Calculated results with some random noise added

Task: estimate the approximate HSE06 result for a complex of substitutional Al on the Si sublattice and substitutional Cl on the C sublattice in 4H-SiC (P63mc).
Answer: transition level for 0/-1 relative to the VBM 2.36 eV